Estimates from a network trained on simulations for possibly hypothetical materials (not first-principles results).

We ran ML-r2SCAN with HSE06 band edges on a N<sub>S</sub> center in GaCuSr<sub>2</sub>O<sub>3</sub>S [#129] (growth conditions giving the lowest defect formation energy) (remark: further charges may be stable) and found that its formation energy with the Fermi level at midgap is 3.33 eV.

When an O<sub>As</sub> center in ordered Mg<sub>0.5</sub>Cd<sub>0.5</sub>As<sub>2</sub> [#17] (growth conditions giving the lowest defect formation energy) is calculated with ML-r2SCAN+rVV10 with HSE06 band edges (remark: further charges may be stable), the formation energy with the Fermi level at midgap is 3.21 eV.

When vanadium incorporated on the Ge sublattice in ordered GeSe<sub>0.75</sub>S<sub>0.25</sub> [#2] (growth conditions giving the lowest defect formation energy) is calculated with ML-r2SCAN+rVV10 with HSE06 band edges (remark: further charges may be stable), the formation energy with the Fermi level at midgap is 1.44 eV.

We ran ML-r2SCAN with HSE06 band edges on a N<sub>S</sub> center in ordered Mg<sub>0.6</sub>Zn<sub>0.4</sub>S [#166] (growth conditions giving the lowest defect formation energy) (remark: further charges may be stable) and found that its formation energy with the Fermi level at midgap is 1.75 eV.

When a Li<sub>Ba</sub> center in Ba<sub>3</sub>HgTe<sub>4</sub> [#121] (growth conditions giving the lowest defect formation energy) is calculated with ML-r2SCAN+rVV10 with HSE06 band edges (remark: further charges may be stable), the formation energy with the Fermi level at midgap is 0.56 eV.

We ran ML-r2SCAN with HSE06 band edges on interstitial Ni in BiVO4 [I-4] (in the growth that favours it most) (remark: further charges may be stable) and found that its formation energy with the Fermi level at midgap is 0.46 eV.

We ran ML-r2SCAN with HSE06 band edges on an Ir<sub>i</sub> center in AlSrB<sub>3</sub>O<sub>6</sub>F<sub>2</sub> [#14] (growth conditions giving the lowest defect formation energy) (remark: further charges may be stable) and found that its formation energy with the Fermi level at midgap is 4.92 eV.

We ran ML-r2SCAN+rVV10 with HSE06 band edges on a H<sub>i</sub> center in ordered In<sub>0.875</sub>Ga<sub>0.125</sub>P [#216] (growth conditions giving the lowest defect formation energy) (remark: further charges may be stable) and found that its formation energy with the Fermi level at midgap is 1.53 eV.

When a Ba<sub>Hg</sub> center in Cd<sub>2</sub>HgSe<sub>2</sub>S [#36] (growth conditions giving the lowest defect formation energy) is calculated with ML-r2SCAN+rVV10 with HSE06 band edges (remark: further charges may be stable), the formation energy with the Fermi level at midgap is 1.35 eV.

We ran ML-r2SCAN with HSE06 band edges on an O<sub>i</sub> center in Li<sub>2</sub>O<sub>2</sub> [#58] (growth conditions giving the lowest defect formation energy) (remark: further charges may be stable) and found that its formation energy with the Fermi level at midgap is 2.06 eV.

When a Cd<sub>Hg</sub> center in Cd<sub>2</sub>HgSe<sub>3</sub> [#36] (growth conditions giving the lowest defect formation energy) is calculated with ML-r2SCAN+rVV10 with HSE06 band edges (remark: further charges may be stable), the formation energy with the Fermi level at midgap is -0.05 eV.

We ran ML-r2SCAN with HSE06 band edges on a Sc<sub>Ge</sub> center in MgGeAs<sub>2</sub> [#122] (growth conditions giving the lowest defect formation energy) (remark: further charges may be stable) and found that its formation energy with the Fermi level at midgap is 1.57 eV.